# Machine-learning estimates for materials that may not exist (not simulated directly)

- junction between HgSe and Cd$_{0.25}$Mg$_{0.75}$S, (110) orientation, at the in-plane lattice constant of Al$_{0.9375}$Ga$_{0.0625}$As: ML-HSE06+SOC (remark: this method failed a lab check) valence-band edge of HgSe above that of Cd$_{0.25}$Mg$_{0.75}$S 1.91 eV
- junction between In$_{0.5625}$Ga$_{0.4375}$As$_{0.0625}$Sb$_{0.9375}$ and GaAs$_{0.3125}$Sb$_{0.6875}$, (001) orientation, at the in-plane lattice constant of In$_{0.75}$Al$_{0.25}$As: ML-HSE06+SOC (remark: this method failed a lab check) valence-band edge of In$_{0.5625}$Ga$_{0.4375}$As$_{0.0625}$Sb$_{0.9375}$ above that of GaAs$_{0.3125}$Sb$_{0.6875}$ 0.38 eV
- junction between In$_{0.75}$Ga$_{0.25}$P and Ga$_{0.5}$Al$_{0.5}$As$_{0.875}$Sb$_{0.125}$, (001) orientation, at the in-plane lattice constant of GaAs: ML-HSE06+SOC (remark: this method failed a lab check) valence-band edge of In$_{0.75}$Ga$_{0.25}$P above that of Ga$_{0.5}$Al$_{0.5}$As$_{0.875}$Sb$_{0.125}$ -0.36 eV
- junction between Si$_{0.46875}$Ge$_{0.53125}$ and Si$_{0.71875}$Ge$_{0.28125}$, (001) orientation, at the in-plane lattice constant of GaAs: ML-HSE06+SOC (remark: this method failed a lab check) valence-band edge of Si$_{0.46875}$Ge$_{0.53125}$ above that of Si$_{0.71875}$Ge$_{0.28125}$ 0.14 eV